Surrogate-model predictions for known or invented materials (not simulated directly)

crystal & space group & case & functional & result \\
\hline
SnAl$_{8}$Cd$_{15}$Ag$_{8}$S$_{32}$ & I$\bar{4}$, No. 82 & T = 300 K & ML-r2SCAN+rVV10 & isotope-pure lattice thermal conductivity (LTC) 0.81 W/m·K \\
ZnSr$_{2}$As$_{2}$ & Ibam, No. 72 & T = 300 K & ML-r2SCAN+rVV10 & isotope-pure lattice thermal conductivity (LTC) 2.31 W/m·K \\
Zn$_{2}$MnF$_{6}$ & P$\bar{1}$, No. 2 & T = 300 K & ML-r2SCAN+U & isotope-pure lattice thermal conductivity (LTC) 3.20 W/m·K \\
PdSn$_{3}$Cs$_{8}$N$_{8}$ & Amm2, No. 38 & T = 300 K & ML-r²SCAN & isotope-pure lattice thermal conductivity (LTC) 0.68 W/m·K \\
TiAlScO$_{5}$ & P$\bar{1}$, No. 2 & - & ML-r²SCAN & average lattice thermal conductivity κ$_{L}$ at 300 K without isotope scattering (Boltzmann transport equation, r2SCAN) 7.8 W/m·K \\
KH$_{2}$PO$_{3}$S & Cm, No. 8 & T = 300 K & ML-r²SCAN & isotope-pure lattice thermal conductivity (LTC) 1.44 W/m·K \\
Cs2GaP12 & Pbam & at 300 K & ML-r2SCAN+rVV10 & isotope-pure lattice thermal conductivity (LTC) 0.61 W/m·K \\
Ga$_{2}$SiO$_{4}$F$_{2}$ & Pnma, No. 62 & T = 300 K & ML-r²SCAN & isotope-pure lattice thermal conductivity (LTC) 12.7 W/m·K \\